Machine-learning estimates, not calculations

At the ML-predicted r2SCAN+rVV10 level, I4/mcm Hf2Ge(211) on Fm-3m Au(100) shows a work of separation per unit area of 3.3 J m⁻².

According to ML-predicted r2SCAN+rVV10, a BaTiO3 (110) (P4mm)/MgMoO4 (110) (C2/m) junction has a work of separation per unit area of 0.8 J m⁻².

At the ML-predicted r2SCAN+rVV10 level, a Rh2P (110) (Fm-3m)/SnO2 (110) (P42/mnm) junction (remark: this method failed a lab check: work of separation) shows a work of separation per unit area of 1.36 J m⁻².

At the ML-predicted r2SCAN+rVV10 level, Pmmn Cu3Sn(100) on P63/mmc Re(0001) shows a work of separation per unit area of 4.05 J m⁻².